Neither calculated nor measured, every value below is a machine-learned model's estimate of what the named method would find. Some random noise has been added.

Q: What is the surrogate DFT-HSE06 Eb (neutral pair from neutral constituents, positive = bound) for a Te dopant on a C site paired with interstitial Na in 4H-silicon carbide? A: 0.3 eV.
The surrogate DFT-HSE06 result for the complex binding energy (neutral pair from neutral constituents, positive means attraction) of the H_{O}-Ba_{Mg} associate in MgO is 1.0 eV.
The surrogate DFT-HSE06 prediction for the binding energy of the complex (neutral pair from neutral constituents, energy released on pairing) of the Co(W)–O(S) center in 2H-tungsten disulphide (P6_3/mmc) is 0.3 eV.
Based on surrogate DFT-HSE06, the neutral binding energy (referenced to the two isolated neutral defects, positive if pairing is favoured) for substitutional sulfur on the Mo site directly beside one copper atom adsorbed on the sheet in MoTe2 monolayer is estimated at about 1.65 eV.
